# Approximate values from a learned model for real and hypothetical materials (not first-principles results)

ML-DFT (r2SCAN) gives IrAs2 [Pca2_1] a formation energy of -0.52 eV per atom.
ML-DFT (r2SCAN) predicts that TaMn2 [P6_3/mmc] has a predicted band gap of 0.00 eV.
ML-r2SCAN+rVV10 with HSE06 band edges predicts that Ni (111) in contact with M′-fergusonite-type YTaO4 (−111) has an electron barrier of 1.94 eV.
ML-DFT (r2SCAN) predicts that NaAl(BH4)4 [Fddd] has an electronic permittivity of 2.30.